ML-HSE06 + SOC gives an InₓGa₁₋ₓN (x = 0.25)/In₀.₁₂₅Al₀.₆₂₅Ga₀.₂₅N heterostructure, (101̄0) orientation, at the in-plane lattice constant of GaN (remark: this method failed a lab check) a VBO (In₀.₂₅Ga₀.₇₅N relative to In₀.₁₂₅Al₀.₆₂₅Ga₀.₂₅N) of 0.48 eV.
an ML model of a learned potential predicts that amorphous Sb20Ga16Se64 has a mass density (ρ) of 4.99 g/cm^3.
ML-r²SCAN predicts that Rh₇SbS₃ [R3m] has a bulk modulus B_0 of 176 GPa.
ML-r2SCAN+rVV10 gives the (0 0 1) face of potassium aluminum selenide (KAlSe₂) [C2/c] a VBM depth below vacuum of 5.36 eV.
ML-r²SCAN gives the (010) surface of SrAl4Te7 [Pmn21] (from the bulk band edges) a VBM depth below vacuum of 5.40 eV.
ML-r²SCAN predicts that intermetallic Ca₂Mg₈V₂Zn [Pmm2] has a bulk modulus B_0 of 39.2 GPa.
ML-r²SCAN predicts that the (1 0 0) face of hafnium plutonium nitride (Hf₅Pu₇N₁₆) [Amm2] has a surface energy of 1.46 J m-2.
ML-HSE06 + SOC predicts that a Si₁₋ₓGeₓ (x = 0.59375)/GaAs heterostructure, (001) orientation, at the in-plane lattice constant of Si₀.₇₅Ge₀.₂₅ (remark: this method failed a lab check) has a VBO (Si₀.₄₀₆₂₅Ge₀.₅₉₃₇₅ relative to GaAs) of 0.13 eV.
ML-r2SCAN+rVV10 with HSE06 band edges predicts that an α2-Ti₃Al(0001)/cubic C(100) stack (remark: this method failed a lab check) has an E_c − E_F at the interface of 4.06 eV.
ML-r²SCAN predicts that lithium mercury gallium telluride (LiHg₂GaTe₄) [I4̄] (temperature: 300) has an isotropic average of the lattice thermal conductivity tensor at 300 K without isotopic disorder (phonon Boltzmann equation, r2SCAN meta-GGA) of 0.76 W m⁻¹ K⁻¹.
an ML model of a dielectric-dependent hybrid + SOC predicts that a β-AlGaO₃/β-AlInₓGa₁₋ₓO₃ (x = 0.25) heterostructure, (010) orientation, at the in-plane lattice constant of β-Al₀.₇₅Ga₁.₂₅O₃ (remark: this method failed a lab check) has a CBO (β-AlIn₀.₂₅Ga₀.₇₅O₃ relative to β-AlGaO₃) of -0.54 eV.
ML-r2SCAN with HSE06 band edges predicts that Sr-site Y (YSr) in Sr₃P₂O₈ [R3̄m] (in the growth that favours it most) (remark: further charges may be stable) has a defect formation energy at mid-gap of 0.41 eV.
ML-r²SCAN predicts that dilute-limit Fe incorporation in Zr [P6₃/mmc] has a solution energy referenced to the solute's elemental chemical potential of 1.05 eV.
ML-r2SCAN+U and HSE06 gives Mn₂Ba₃P₄O₁₄F₂ [C2/m] a static ε_r of 9.3.
ML-r2SCAN+rVV10 gives amorphous Sn₀.₆₆Ga₀.₂Al₀.₁₄O₁.₈₃ (remark: a learned potential made the glass) a Young's modulus (Y) of 135 GPa.
ML-HSE predicts that amorphous Al₀.₄₉Y₀.₃Si₀.₂₁O₁.₆₀₅ (remark: a learned potential made the glass) has an estimated band gap including tail states of 5.48 eV.